Estimated by a model fitted to DFT

## Pm-3m YbPd(111)/I4/mcm Pt<sub>3</sub>Ge(101)
estimated r2SCAN+rVV10 results
ideal work of separation: 3.16 J/m^2

## Fm-3m TaC(100)/Fm-3m Co<sub>2</sub>FeAl(110)
estimated r2SCAN+rVV10 results
ideal work of separation: 2.73 J/m^2

## P2<sub>1</sub>/m Ir<sub>4</sub>Si<sub>5</sub>(001)/P6<sub>3</sub>mc CdS(11-20)
estimated r2SCAN+rVV10 results
remark: this method failed a lab check: work of separation
ideal work of separation: 1.14 J/m^2

## I-42d AgAlTe<sub>2</sub>(103)/Cmcm BaPdS<sub>2</sub>(110)
estimated r2SCAN+rVV10 results
ideal work of separation: 0.48 J/m^2

## Pm-3m NbIr<sub>3</sub>(100)/P6<sub>2</sub>22 NbSi<sub>2</sub>(10-10)
estimated r2SCAN+rVV10 results
ideal work of separation: 5.16 J/m^2

## C2/m Pt<sub>3</sub>Si(10-1)/Cmcm Nb<sub>2</sub>B<sub>3</sub>(010)
estimated r2SCAN+rVV10 results
ideal work of separation: 4.46 J/m^2

## Fm-3m ZrB<sub>12</sub>(111)/P-62m TaN(10-10)
estimated r2SCAN+rVV10 results
ideal work of separation: 5.08 J/m^2

## Pd(111) on ZrSi(210) (FeB structure)
estimated r2SCAN+rVV10 results
remark: this method has passed no lab check, and failed one on pairs that react
ideal work of separation: 3.96 J/m^2

## Fm-3m Pd(110)/Pnma PtGe(001)
estimated r2SCAN+rVV10 results
ideal work of separation: 3.8 J/m^2

## P6/mmm MgB<sub>2</sub>(10-10)/C2/m CoGe(001)
estimated r2SCAN+rVV10 results
ideal work of separation: 4.12 J/m^2

## B-terminated aluminium diboride-type ZrB<sub>2</sub>(0001)/TiN(001) interface
estimated r2SCAN+rVV10 results
remark: this method has passed no lab check, and failed one on pairs that react
ideal work of separation: 2.79 J/m^2

## Fm-3m RbI(110)/Pm-3m Sr<sub>3</sub>BiN(110)
estimated r2SCAN+rVV10 results
ideal work of separation: 0.57 J/m^2

## Pnma PdGe(101)/Pnma PtSi(100)
estimated r2SCAN+rVV10 results
ideal work of separation: 2.48 J/m^2

## P-62m Pd<sub>2</sub>Ge(10-10)/Pnma ZrPtGe(001)
estimated r2SCAN+rVV10 results
ideal work of separation: 3.06 J/m^2

## Cu(111) on GaN(10−10) (wurtzite structure)
estimated r2SCAN+rVV10 results
remark: this method failed its lab check
ideal work of separation: 1.95 J/m^2

## P-3m1 ZrTe2(0001) on P21/m HfS3(001)
estimated r2SCAN+rVV10 results
remark: this method failed a lab check: work of separation
ideal work of separation: 0.28 J/m^2

## Fm-3m TiN(100)/Pnma ThSe<sub>2</sub>(100)
estimated r2SCAN+rVV10 results
remark: this method failed a lab check: work of separation
ideal work of separation: 0.75 J/m^2

## Cmcm YGe<sub>3</sub>(010)/Pm-3m CoGa(110)
estimated r2SCAN+rVV10 results
ideal work of separation: 2.84 J/m^2

## Pm-3m YZn(100) on Fm-3m ZrB12(100)
estimated r2SCAN+rVV10 results
ideal work of separation: 3.87 J/m^2

## P6/mmm YCo5(0001) on Fm-3m HfO2(111)
estimated r2SCAN+rVV10 results
remark: this method failed a lab check: work of separation
ideal work of separation: 1.4 J/m^2

## I-42d CaGeN<sub>2</sub>(001)/R-3m CdCN<sub>2</sub>(11-20)
estimated r2SCAN+rVV10 results
ideal work of separation: 1.47 J/m^2

## R-3c AlF3(0001) on P-3m1 ZrS2(0001)
estimated r2SCAN+rVV10 results
ideal work of separation: 0.15 J/m^2

## I4/mmm La<sub>2</sub>BiO<sub>2</sub>(101)/R-3m Y<sub>2</sub>C(0001)
estimated r2SCAN+rVV10 results
ideal work of separation: 1.81 J/m^2

## Fd-3m Ge(111)/Pnnm InS(010)
estimated r2SCAN+rVV10 results
ideal work of separation: 1.36 J/m^2

## Im-3m Fe(110)/I4/mmm TaNi<sub>2</sub>(112)
estimated r2SCAN+rVV10 results
ideal work of separation: 4.28 J/m^2

## F-43m SiGe(110) on Pmmm KAuO2(010)
estimated r2SCAN+rVV10 results
ideal work of separation: 0.35 J/m^2

## Cmcm ZrSi<sub>2</sub>(010)/Fm-3m ZrB<sub>12</sub>(100)
estimated r2SCAN+rVV10 results
ideal work of separation: 4.2 J/m^2

## Fm-3m Pb(100)/F-43m ZnSe(110)
estimated r2SCAN+rVV10 results
remark: this method failed a lab check: work of separation
ideal work of separation: 0.38 J/m^2

## Pm-3m NdCd(110)/Fm-3m PbTe(110)
estimated r2SCAN+rVV10 results
remark: this method failed a lab check: work of separation
ideal work of separation: 1.24 J/m^2

## Pm-3m SrHg(110)/Pnma LaInO<sub>3</sub>(110)
estimated r2SCAN+rVV10 results
remark: this method failed a lab check: work of separation
ideal work of separation: 1.69 J/m^2

## Pm-3m MgPd(110)/P4mm BaTiO<sub>3</sub>(100)
estimated r2SCAN+rVV10 results
remark: this method failed a lab check: work of separation
ideal work of separation: 1.35 J/m^2

## ruthenium diboride-type OsB<sub>2</sub>(210)/RuAl(110) interface
estimated r2SCAN+rVV10 results
remark: this method has passed no lab check, and failed one on pairs that react
ideal work of separation: 3.79 J/m^2